# Properties predicted by machine learning for real and hypothetical materials (not calculations)

Within ML-r2SCAN, amorphous zinc gallium indium oxide (Ga/(Zn+Ga+In) = 0.18, In/(Zn+Ga+In) = 0.1) (remark: a learned potential made the glass) is found to have a static relative permittivity ε<sub>r</sub> of 12.6. Within ML-r2SCAN, a neutral S vacancy in SrCu2GeS4 (space group P3221) (S-rich) is found to have a formation enthalpy of 2.01 eV. Within ML-r2SCAN, the dilute limit of Y doping in Zr (space group #191) is found to have a heat of solution ΔH<sub>sol</sub> from the pure element of 0.31 eV. Within ML-r²SCAN+rVV10, tetragonal FePt(100) on an orthorhombic Ca<sub>2</sub>SiO<sub>4</sub>(100) substrate (remark: this method failed a lab check) is found to have a work of separation W<sub>sep</sub> of 1.33 J/m^2. Within ML-r2SCAN, the strontium zinc silicide Sr<sub>2</sub>ZnSi (space group #38) is found to have a plasma frequency ω<sub>p</sub> of 1.93 eV. a-Si–Se (21 at.% Si and 79 at.% Se) was studied in an ML model of a learned potential, where its dens. equals 3.43 g/cm^3. Sm2NiPtO6 (space group P21/c) was studied in ML-r2SCAN, where its E<sub>form</sub> equals -2.38 eV/atom. the interface of CdS with Ge, strained to GaAs (001) was studied in ML-HSE06+SOC (remark: this method failed a lab check), where its ΔE<sub>c</sub> (second layer relative to the first layer) equals 0.48 eV. Within ML-r²SCAN with hybrid band edges, a Ge<sub>7</sub>Sn channel with an a-Ti<sub>0.8</sub>Al<sub>0.2</sub>O<sub>1.9</sub> dielectric (remark: a learned potential made the glass; this method failed a lab check) is found to have a conduction band offset (insulator relative to the semiconductor) of 1.60 eV. Within ML-r²SCAN+rVV10, amorphous W82Sn12Sc6 oxide (remark: a learned potential made the glass) is found to have a dens. of 5.45 g/cm^3. In<sub>3</sub>MgGe<sub>2</sub>AsS<sub>4</sub>O<sub>4</sub> (space group #12) was studied in ML-r²SCAN+rVV10 (remark: without LO-TO splitting), where its ω<sub>max</sub>(Γ) equals 754 1/cm. Within ML-HSEsol, ordered K<sub>1.5</sub>Li<sub>1.5</sub>P (space group #166) (remark: without LO-TO splitting) is found to have an ω<sub>max</sub>(Γ) of 493 1/cm. Within ML-HSE06, B on Ge's site in Sr4AlGe3As5 (space group P21) (remark: further charges may be stable) is found to have a transition level ε(0/−) measured from the VBM of 0.27 eV. The (11-20) surface of AlP (space group P63mc) was studied in ML-r²SCAN+rVV10, where its surface energy per unit area equals 1.04 J/m^2. Within ML-r²SCAN+rVV10 with HSE06 band edges, the fcc Ag(100)/rhombohedral MgCO<sub>3</sub>(10-14) interface (remark: this method failed a lab check) is found to have a Schottky barrier to the conduction band of 2.35 eV. Ti<sub>6</sub>ON<sub>2</sub> (space group #58) was studied in ML-r²SCAN+rVV10, where its bulk modulus B<sub>0</sub> equals 212 GPa.